Estimates for ideal, clean interfaces

| Formula | Theory | Remark | Work of separation [J/m²] |
|---|---|---|---|
| Cd(0001) on top of rhombohedral trifluoride-structured AlF3(11−20) | ML-estimated r²SCAN+rVV10 | this method failed a lab check: a work of adhesion's change between two substrates | 0.2 |
| Ba(110) on top of Y-terminated aluminium diboride-structured YB2(0001) | ML-estimated r²SCAN+rVV10 | this method has passed no lab check, and failed one on pairs that react | 1.1 |